README: all listed values are machine-learned estimates of what the stated method would give and should not be cited as calculations or measurements. Some random noise has been added.

Next is one Ti atom in an interstitial position captured by a single O vacancy in fluorite CeO2, where ML-estimated HSE06 puts the defect-pair binding energy (all species neutral, positive for attraction) at 1.5 eV.
Checked the ML-estimated HSE06 defect-pair binding energy for an interstitial F atom and one Se atom in place of a host F atom on neighbouring sites in fluorite CaF2 (remark: all defects neutral) and got about 1.7 eV.
The ML-estimated HSE06 value of the binding energy (cost of moving the two defects far apart, all species neutral) for Be on the Mo sublattice in the first coordination shell of C on the Mo sublattice in bulk 2H-MoS2 is 0.2 eV.
The neutral binding energy (referenced to the two isolated neutral defects, positive if pairing is favoured) obtained with ML-estimated HSE06 for the nearest-neighbour pair of the Mo interstitial and interstitial Ni in SrTiO3 (I4/mcm) is 0.3 eV.
For a defect pair in zinc-blende GaSb with an extra S atom between lattice sites next to substitutional F on the Sb site (remark: all defects neutral), we find the ML-estimated HSE06 binding energy to be 3.5 eV.
Question: For one Al atom in place of a host C atom in the first coordination shell of an interstitial Pd atom in C (Fd-3m) (remark: all defects neutral), what is the pair binding energy in ML-estimated HSE06? Answer: 6.15 eV.
For the pair binding energy for monolayer WS2 containing an adsorbed Cr atom and C occupying one S site as nearest neighbours (remark: all defects neutral), the ML-estimated HSE06 value is about 3.2 eV.
We report the ML-estimated HSE06 complex binding energy (sum of the two neutral formation energies minus that of the neutral pair) for the defect formed when the N monovacancy captures an interstitial Mn atom in bulk hexagonal BN as 3.4 eV.
With ML-estimated HSE06, the pair binding strength (energy by which the neutral pair lies below its separate neutral constituents) for a single Cl interstitial directly beside the Ta-on-Al substitution in Al2O3 (C2/m) is about 6.1 eV.
This section concerns Ge substituting for Be in the first coordination shell of the W interstitial in wurtzite BeO, whose binding energy (energy released when two neutral defects form a neutral pair) in ML-estimated HSE06 is -0.2 eV.
The ML-estimated HSE06 result for the neutral-state binding energy of the first-neighbour pair formed by Bi substituting for O and the Ag-on-Zr substitution in Hf0.5Zr0.5O2 in hafnia's polar orthorhombic form, with Hf and Zr in alternate (001) planes is 5.9 eV.
ML-estimated HSE06 predicts the binding energy (cost of moving the two defects far apart, all species neutral) for substitutional Cr on the Sn site and an interstitial vanadium atom in adjacent positions in the SnO2 (P42/mnm) lattice to be 3.59 eV.
We consider orthorhombic Si2N2O containing Li occupying one Si site and the Fe interstitial as nearest neighbours, for which the ML-estimated HSE06 association energy (energy released on pairing, with all species neutral) is 6.66 eV.
ML-estimated HSE06 predicts the pair binding energy (energy of the isolated neutral defects minus that of the neutral pair) for the nearest-neighbour pair of Pt at a site normally held by Ga and Br on the N sublattice in wurtzite GaN to be 1.89 eV.
ML-estimated HSE06 | a single Mo interstitial paired with interstitial Cr at nearest-neighbour distance in zinc-blende ZnTe | binding energy (energy released when two neutral defects form a neutral pair) | about 2.3 eV
In the case of a pair of adjacent defects in SiC (P63mc) comprising the N_C substitutional defect and one Se atom in place of a host C atom, the binding energy (separated minus paired, all defects neutral) from ML-estimated HSE06 is about 1.52 eV.
The ML-estimated HSE06 data give the pair binding energy (neutral charge states, negative if unbound) for the first-neighbour pair formed by an extra Nb atom on the monolayer and a single Bi atom replacing Mo in monolayer MoTe2 as 2.0 eV.
With exchange and correlation described by ML-estimated HSE06, the defect-pair binding energy for an empty O lattice site directly beside one As atom in place of a host O atom in HfZrO4 (remark: all defects neutral) is 3.2 eV.
